Estimated by a model fitted to DFT

ZrSi2-type HfGe2(021) with an α-MoB(001) overlayer was studied in estimated r2SCAN+rVV10, where its ideal work of separation equals 2.5 J/m^2.
Within estimated r2SCAN+rVV10, fcc Pd(100) with a cubic TaN(100) overlayer is found to have an ideal work of separation of 3.7 J/m^2.
Within estimated r2SCAN+rVV10, cubic GaSb(110) with a chalcopyrite ZnSnSb2(110) overlayer is found to have an ideal work of separation of 1.4 J/m^2.
Within estimated r2SCAN+rVV10, hexagonal WC(10-10) with an AuCu3-type TmIn3(100) overlayer is found to have an ideal work of separation of 3.1 J/m^2.
Within estimated r2SCAN+rVV10, Fm-3m NaCl(110) on P-3m1 CaI2(0001) is found to have an ideal work of separation of 0.2 J/m^2.
Within estimated r2SCAN+rVV10, cubic ScSe(100) with a rhombohedral Bi(0001) overlayer is found to have an ideal work of separation of 0.6 J/m^2.
Pnma Nb2C(100) on Fm-3m Ir(100) was studied in estimated r2SCAN+rVV10, where its ideal work of separation equals 4.8 J/m^2.
Fd-3m Ca2Nb2O7(110) on I-42m Cu2ZnGeS4(110) was studied in estimated r2SCAN+rVV10, where its ideal work of separation equals 0.4 J/m^2.
Within estimated r2SCAN+rVV10, orthorhombic Sr2Si(001) with a tetragonal MoSi2(101) overlayer (remark: this method failed a lab check: work of separation) is found to have an ideal work of separation of 1.9 J/m^2.
cubic NbO(100) with a cubic LuPd(111) overlayer was studied in estimated r2SCAN+rVV10, where its ideal work of separation equals 3 J/m^2.
the Ca(001)/anti-CdI2-structured Nb2C(01−11) interface was studied in estimated r2SCAN+rVV10 (remark: this method has passed no lab check, and failed one on pairs that react), where its ideal work of separation equals 1.9 J/m^2.
Within estimated r2SCAN+rVV10, Fm-3m CaTe(100) on Fm-3m MgSe(100) is found to have an ideal work of separation of 0.3 J/m^2.
trigonal Zr5Te6(10-11) with a β-Mo2N(001) overlayer was studied in estimated r2SCAN+rVV10, where its ideal work of separation equals 1.4 J/m^2.
Pmn21 WTe2(001) on I41md NbP(001) was studied in estimated r2SCAN+rVV10, where its ideal work of separation equals 1.8 J/m^2.
hexagonal MgB2(10-10) with a tetragonal Pd4Se(100) overlayer was studied in estimated r2SCAN+rVV10, where its ideal work of separation equals 4.4 J/m^2.
P63/mmc PtSn(10-10) on P63/mmc Hf3Al3C5(0001) was studied in estimated r2SCAN+rVV10, where its ideal work of separation equals 2.4 J/m^2.